Machine-learning estimates (not calculations):

According to ML-r²SCAN+rVV10, the orthorhombic Sr₂Sn (001)/cubic aluminum phosphide (110) interface, lattice match 3 (remark: this method failed a lab check) has a work of separation of 1.1 J/m².
According to ML-r²SCAN+rVV10, P63/mmc Zn(0001) on F-43m AlAs(111)A (remark: this method failed a lab check) has a work of separation of 1.0 J/m².